Estimates for ideal, clean interfaces

| Compound | Theory | Remark | Result |
|---|---|---|---|
| cubic Co (100) on top of hexagonal CuScO2 (11-20) | ML-estimated r2SCAN+rVV10 | this method failed a lab check: work of separation | work of separation per unit area 1.43 J/m^2 |
| cubic YB12 (110) on top of cubic Sc3InN (100) | ML-estimated r2SCAN+rVV10 | - | work of separation per unit area 3.62 J/m^2 |
| Pbam Bi2Al4O9(100) on P-4m2 AlGaAs2(100) [zincblende (110)] | ML-estimated r2SCAN+rVV10 | - | work of separation per unit area 1.28 J/m^2 |
| rhombohedral NiS (02-21) on top of cubic Si (110) | ML-estimated r2SCAN+rVV10 | this method failed a lab check: work of separation | work of separation per unit area 2.08 J/m^2 |
| cubic Ta (100) on top of cubic Si (110) | ML-estimated r2SCAN+rVV10 | this method failed a lab check: work of separation | work of separation per unit area 4.36 J/m^2 |
| orthorhombic Co2Si (100) on top of cubic V3Sn (100) | ML-estimated r2SCAN+rVV10 | - | work of separation per unit area 5.41 J/m^2 |
| trigonal BaSb2O6 (10-12) on top of tetragonal BiOCl (001) | ML-estimated r2SCAN+rVV10 | - | work of separation per unit area 0.48 J/m^2 |
| Sc(0001) on K-ended KMgF3(001) (cubic perovskite structure) | ML-estimated r2SCAN+rVV10 | this method failed a lab check: a work of adhesion's change between two substrates | interface separation energy 0.59 J/m^2 |